Machine-learning estimates, not calculations

Formula & Functional & Remark & Result \\
\hline
film of α-Pt2Si(112) on perovskite YScO3(001) & estimated r2SCAN+rVV10 & this method failed a lab check: work of separation & work of separation (WoS) 1.81 J m⁻² \\
film of orthorhombic Ti9Se2(010) on orthorhombic PdSi(101) & estimated r2SCAN+rVV10 & - & work of separation (WoS) 2.33 J m⁻² \\
film of trigonal Ti2O(10-10) on bcc Mo(110) & estimated r2SCAN+rVV10 & - & work of separation (WoS) 5.08 J m⁻² \\
Tl(0001) bonded to zircon-type ZrSiO4(100) & estimated r2SCAN+rVV10 & this method failed a lab check: a work of adhesion's change between two substrates & interfacial cleavage energy 0.49 J m⁻² \\